Estimated by a model fitted to DFT

crystal & symmetry & case & functional & remark & result \\
\hline
rutile SnO$_2$ & - & Fe$_\text{Sn}$-Zn$_\text{Sn}$ pair & ML-predicted HSE06 & shallow levels aren't counted & (+1/0) defect level below the bottom of the conduction band 2.22 eV \\
zincblende SiGe & - & Be$_\text{Ge}$-Ni$_\text{i}$ pair, chemically ordered alloy & surrogate HSE06 & shallow levels aren't counted & (0/−1) defect level below the bottom of the conduction band 0.87 eV \\
Al1 N1 & - & Mo$_\text{Al}$-S$_\text{N}$ pair & estimated HSE06 & shallow levels aren't counted & (+3/+2) defect level below the bottom of the conduction band 4.47 eV \\
m-HfO$_2$ & - & Se$_\text{O}$-Sr$_\text{Hf}$ pair & ML-predicted HSE06 & shallow levels aren't counted & (+2/0) defect level below the bottom of the conduction band 3.82 eV \\
bixbyite Y$_2$O$_3$ & - & Si$_\text{Y}$-N$_\text{i}$ pair & ML-predicted HSE06 & shallow levels aren't counted & (−1/−2) defect level below the bottom of the conduction band 1.72 eV \\
bixbyite In$_2$O$_3$ & - & S$_\text{O}$-V$_\text{O}$ pair & ML-predicted HSE06 & shallow levels aren't counted & (+4/+2) defect level below the bottom of the conduction band 1.65 eV \\
diamond cubic Si & Fd-3m & Se on Si's site next to interstitial Be & ML-estimated HSE06 & shallow levels aren't counted & (+1/0) defect level below the bottom of the conduction band 0.32 eV \\
sinoite (Si$_2$N$_2$O) & - & Ta$_\text{Si}$-H$_\text{i}$ pair & ML-predicted HSE06 & shallow levels aren't counted & (−1/−2) defect level below the bottom of the conduction band 0.84 eV \\
Ca1 F2 & Fm$\bar{3}$m, no. 225 & Lu$_\text{Ca}$-F$_\text{i}$ pair & estimated HSE06 & shallow levels aren't counted & (+1/0) defect level below the bottom of the conduction band 8.08 eV \\
Hf1 O4 Zr1 & Pc, no. 7 & Ti$_\text{Zr}$-Y$_\text{Zr}$ pair, chemically ordered alloy & ML-estimated HSE06 & shallow levels aren't counted & (−1/−2) defect level below the bottom of the conduction band 1.57 eV \\
4H-SiC & - & B$_\text{Si}$-Sr$_\text{C}$ pair & ML-HSE06 & shallow levels aren't counted & (+1/0) defect level below the bottom of the conduction band 1.65 eV \\
α-Al2O3 & R-3c & Si on O's site next to Zn on Al's site & surrogate HSE06 & shallow levels aren't counted & (+3/+1) defect level below the bottom of the conduction band 4.99 eV \\